These calculated values have been blurred a little, so none is exact

approximate HSE06 run on wurtzite GaN, Nᵢ-Mn_{Ga} pair finished: pair binding energy for neutral defects (> 0 is attractive) = 2.25 eV